formula  symmetry  system  theory  remark  result
hexagonal Nb₅Ga₄  P6₃/mcm  -  ML-LDA  -  modulus of elasticity in shear 100 GPa
monoclinic NaLaTe₂  C2/m  -  ML-r2SCAN  -  high-frequency dielectric constant ε∞ (r2SCAN) 6.48
rhombohedral LiRb₂Zn₁₆ (112̄3) surface  R3m  -  ML-r2SCAN  -  surface formation energy 0.65 J m-2
orthorhombic Zn₂PtO₄ (101) surface  Imma  -  ML-r²SCAN+rVV10  -  ionization potential 4.49 eV
SiO₂–Na₂O–ZrO₂–TiO₂ glass (63.8 mol% SiO₂, 8.1 mol% Na₂O, 15.1 mol% ZrO₂, 13 mol% TiO₂)  -  -  ML-r²SCAN+rVV10  a learned potential made the glass  mass density 2.83 g/cm³
β-Al₁.₂₅In₀.₅Ga₀.₂₅O₃/β-Ga₂O₃, (010) orientation, at the in-plane lattice constant of β-Al₁.₅In₀.₅O₃  -  -  an ML model of a dielectric-dependent hybrid + spin-orbit coupling  this method failed a lab check  ΔEv (first layer relative to the second layer) -0.15 eV
orthorhombic Ac₆GeSbS₄  Immm  -  ML-HSE06  -  estimated band gap 0.00 eV
triclinic CdV₂F₁₂  P1̄  -  ML-r²SCAN+U+rVV10 and HSE06  -  static dielectric constant κ 6.25
monoclinic Cu₂BeSnSe₂S₂ (100) surface  C2  -  ML-r2SCAN  -  adsorption energy of CO calculated with the r²SCAN functional -0.78 eV
Mo (110)/1L-PdS₂ contact  -  -  ML-r²SCAN+rVV10 with HSE06 band edges  this method failed a lab check  Schottky barrier to the conduction band 1.07 eV
monoclinic SrYF₅  C2/c  point defect Te_F  ML-r²SCAN with HSE06 band edges  further charges may be stable  donor level (+/0) above Ev 4.04 eV
monoclinic ThSi₃O₈  C2/m  -  ML-r²SCANh  -  ε_inf 3.07
Au₃Cu on top of GaN (101̄0)  -  -  ML-r²SCAN with HSE06 band edges  this method failed a lab check  Schottky barrier to the conduction band 1.38 eV
GeO₂–Nb₂O₅–TiO₂ glass (44 mol% GeO₂, 19 mol% Nb₂O₅, 36.9 mol% TiO₂)  -  -  ML-r2SCAN  a learned potential made the glass  dielectric constant κ (static) 14.6
tetragonal TaTiBeIn₂Re₂  P4/mmm  -  ML-r2SCAN  -  incompressibility 159 GPa
Cu7TiO12  R-3  -  ML-r2SCAN  -  modulus of elasticity in shear 87 GPa
NbInSi  P4/nmm  -  ML-r2SCAN  -  Drude plasma frequency 4.08 eV
GaSb/Al₀.₆₂₅Ga₀.₃₇₅As₀.₀₆₂₅Sb₀.₉₃₇₅, (001) orientation, at the in-plane lattice constant of GaAs₀.₀₆₂₅Sb₀.₉₃₇₅  -  -  ML-HSE06 + spin-orbit coupling  this method failed a lab check  ΔEc (second layer relative to the first layer) 0.39 eV
monoclinic Li₃(HSeO₄)(SeO₄)  Cm  -  ML-HSE06  -  estimated band gap 6.02 eV
BaS8  C2  K on Ba's site, in the growth that favours it most  ML-r²SCAN+rVV10 with HSE06 band edges  further charges may be stable  formation energy ΔEf with the Fermi level at the center of the bandgap -0.14 eV
CaIrO3  P21/c  (010) surface  an ML model of the study of adsorption in HSE06 (starting from r²SCAN's structures)  -  adsorption energy E_ads of NH₃ calculated with the HSE06 hybrid functional -1.57 eV
cubic Cu₃VS₄  P4̄3m  -  ML-r²SCAN+rVV10  -  directionally averaged lattice thermal conductivity κl at 300 K for a monoisotopic composition (Peierls–Boltzmann equation, r2SCAN) 9.8 W/mK
amorphous Ge20Ga28Si11S36Se5  -  -  ML-r²SCAN+D3  a learned potential made the glass  ΔE_form -0.36 eV atom⁻¹
tetragonal LaMn₂Co₄Ge₂  P4/mmm  -  ML-r2SCAN  -  modulus of elasticity in shear 65 GPa